A fitted model's guesses for known or invented materials.

Calculations on tetragonal ZrSnF6 (space group P41) with ML-r2SCAN+rVV10 yield a mean electron effective mass of 2.6 electron masses. With ML-r2SCAN+rVV10, we obtain for YB12(111) (Fm-3m) covered by LiZn(111) (Fd-3m) (remark: this method failed a lab check) a work of separation of 2.6 J/m². Calculations on the monoclinic Cu2InGe2 (001) surface (space group Cm) with ML-r2SCAN yield a work function of 4.4 eV. Calculations on the tetragonal Fe3Ni4Ge (001) surface (space group P4/mmm) with ML-r2SCAN yield an adsorption energy of NH3 by r2SCAN of -0.8 eV. With ML-r2SCAN, we obtain for Sc3Rh2Ga (space group P4/mmm) a predicted band gap of 0.0 eV. With ML-r2SCAN with HSE06 band edges, we obtain for a Re-on-S antisite in rhombohedral Ba2Re6S11 (space group R-3c) (remark: further charges may be stable) a transition level above valence band (+1/0) of 0.7 eV. With ML-HSE06, we obtain for a substitutional Ce impurity at the Pd site in tetragonal PdS (space group P42/m) (remark: further charges may be stable) a transition level above valence band (+1/0) of 0.7 eV. Calculations on Ca3La2ZrGeS9 (space group Pnma) with ML-r2SCAN yield an electronic permittivity of 7.1. Calculations on In0.625Al0.375As/AlAs0.4375P0.375Sb0.1875 on GaSb(001) with ML-HSE06 with spin–orbit coupling (remark: this method failed a lab check) yield a hole barrier from the first layer into the second of 0.0 eV. Calculations on a neutral Y vacancy in Sc5Y3P8 (space group R-3m) (Y-rich) with ML-r2SCAN yield a formation energy of 7.1 eV. Calculations on orthorhombic SrNiGe2 (space group Cmcm) with ML-r2SCAN yield a bulk modulus of 78 GPa. With ML-r2SCAN+rVV10, we obtain for Sb(0001) on Ti2N(111) (anti-rutile structure) (remark: this method failed a lab check) a work of separation of 1.3 J/m². Calculations on the InP/Sn interface on GaAs(110) with ML-HSE06 with spin–orbit coupling (remark: this method failed a lab check) yield an electron barrier from the first layer into the second of -0.1 eV. Calculations on Ga dissolved in Cu at 850 K with ML-r2SCAN yield a free energy of segregation to grain boundaries of -0.2 eV. Calculations on trigonal BaCu2InSe4 (space group P3m1) with ML-r2SCAN+rVV10 yield a shear modulus of 18 GPa. With ML-r2SCAN, we obtain for monoclinic ZrHf3Cr4 (space group Pm) a resistivity at 300 K of 109 μΩ cm.